# Neural-network predictions

NbRuS4 bilayer; ML-r2SCAN+rVV10 (remark: this method failed a lab check); work of separation 0.373 J/m²
MoTaS4 bilayer; ML-r2SCAN+rVV10 (remark: this method failed a lab check); work of separation 0.373 J/m²
bilayer CuSe2Cl; ML-r2SCAN+rVV10 (remark: this method failed a lab check); work of separation 0.284 J/m²
ScAgP2S6 bilayer; ML-r2SCAN+rVV10 (remark: this method failed a lab check); work of separation 0.242 J/m²
Na3TeO3(OH) bilayer; ML-r2SCAN+rVV10 (remark: this method failed a lab check); work of separation 0.332 J/m²
FeS2 bilayer; ML-r2SCAN+rVV10 (remark: this method failed a lab check); work of separation 0.495 J/m²
Mo6AgI6 bilayer; ML-r2SCAN+rVV10 (remark: this method failed a lab check); work of separation 0.269 J/m²
CoSnTe4 bilayer; ML-r2SCAN+rVV10 (remark: this method failed a lab check); work of separation 0.504 J/m²
InAgCl4 bilayer; ML-r2SCAN+rVV10 (remark: this method failed a lab check); work of separation 0.216 J/m²
bilayer b-Ge; ML-r2SCAN+rVV10 (remark: this method failed a lab check); work of separation 0.350 J/m²
CaPO3F bilayer; ML-r2SCAN+rVV10 (remark: this method failed a lab check); work of separation 0.300 J/m²
Ca2N bilayer; ML-r2SCAN+rVV10 (remark: this method failed a lab check); work of separation 0.504 J/m²
PbBiTe3 bilayer; ML-r2SCAN+rVV10 (remark: this method failed a lab check); work of separation 0.362 J/m²
bilayer PdCl2; ML-r2SCAN+rVV10 (remark: this method failed a lab check); work of separation 0.258 J/m²
Zr5P2S4 bilayer; ML-r2SCAN+rVV10 (remark: this method failed a lab check); work of separation 0.374 J/m²
bilayer Ta2PtSe6; ML-r2SCAN+rVV10 (remark: this method failed a lab check); work of separation 0.343 J/m²
bilayer TiNiTe4; ML-r2SCAN+rVV10 (remark: this method failed a lab check); work of separation 0.382 J/m²
TaRuSe4 bilayer; ML-r2SCAN+rVV10 (remark: this method failed a lab check); work of separation 0.360 J/m²
TcTe2 bilayer; ML-r2SCAN+rVV10 (remark: this method failed a lab check); work of separation 0.329 J/m²
Mg2Al2Se5 bilayer; ML-r2SCAN+rVV10 (remark: this method failed a lab check); work of separation 0.239 J/m²
TaS3 bilayer; ML-r2SCAN+rVV10 (remark: this method failed a lab check); work of separation 0.345 J/m²
bilayer Na2Sn(OH)6; ML-r2SCAN+rVV10 (remark: this method failed a lab check); work of separation 0.434 J/m²
CuSe bilayer; ML-r2SCAN+rVV10 (remark: this method failed a lab check); work of separation 0.374 J/m²
MgAl2Se4 bilayer; ML-r2SCAN+rVV10 (remark: this method failed a lab check); work of separation 0.234 J/m²